Surrogate-model predictions

Compound & Method & Remark & Work of separation [J/m²] \\
\hline
Al (111) [Fm$\bar{3}$m] covered by CoSi$_2$ (111) [Fm$\bar{3}$m] & ML-estimated r²SCAN+rVV10 & - & 2.16 \\
VIr$_3$ (100) [Pm$\bar{3}$m] covered by LiGa (111) [Fd$\bar{3}$m] & ML-estimated r²SCAN+rVV10 & - & 3.44 \\
HfSi (110) [Pnma] covered by Ta$_2$AlC (0001) [P6$_3$/mmc] & ML-estimated r²SCAN+rVV10 & - & 4.03 \\
SrUO$_4$ (01$\bar{1}$2) [R$\bar{3}$m] covered by Si (111) [Fd$\bar{3}$m] & ML-estimated r²SCAN+rVV10 & - & 2.88 \\
Cs$_2$O (0001) [R$\bar{3}$m] covered by ZnSe (111)B [F$\bar{4}$3m] & ML-estimated r²SCAN+rVV10 & - & 0.45 \\
RuB$_2$ (110) [Pmmn] covered by Co (10$\bar{1}$1) [P6$_3$/mmc] & ML-estimated r²SCAN+rVV10 & - & 4.29 \\
SiO$_2$ (001) [P4$_1$2$_1$2] covered by LaSe (100) [Fm$\bar{3}$m] & ML-estimated r²SCAN+rVV10 & this method failed a lab check: work of separation & 1.86 \\
Pmc21 ScAlN2(100) [wurtzite (11-20)] on Pnma LaInO3(110) & ML-estimated r²SCAN+rVV10 & - & 2.56 \\